Values estimated by a neural network for known or invented materials (not calculations)

* WB2 on GaAs(001): ML-r2SCAN interface energy per unit area 1.88 J m⁻²
* SrCaRu2O8 in P-3m1: ML-DD-RSH-CAM with spin-orbit coupling estimated band-gap energy 4.49 eV
* Sn2Sc2O5 in No. 14, neutral Sn vacancy, Sn-rich: ML-r2SCAN defect formation energy 2.79 eV
* Nb2V4Mo3 in C2/m: ML-r2SCAN enthalpy of formation -0.05 eV/atom
* AlFeCu2O6 in No. 123: ML-HSE06 estimated band-gap energy 0.78 eV
* K2BaO2 in R-3m, (10-17) surface: ML-r²SCAN+D4 ionization potential 2.12 eV
* SnY4GeTe2 in No. 119: ML-r²SCAN+rVV10 plasma energy 1.64 eV
* Ag3Ni2Ti4Sc6(110) surface in No. 123: ML-r2SCAN work function Φ 3.65 eV
* TbNaO2 in No. 141: ML-r2SCAN elastic shear modulus 64 GPa
* Fe2B in Fddd: ML-r2SCAN (remark: without LO-TO splitting) highest-frequency Γ mode without LO–TO splitting 610 cm⁻¹
* La8Te7SeF8 in No. 164, Te vacancy: ML-HSE06 (remark: further charges may be stable) trap level Et − Ev (+/0) 1.79 eV
* Ag3PS4 in No. 31, Cl at the S position: ML-HSE06 (remark: further charges may be stable) trap level Et − Ev (+/0) 1.29 eV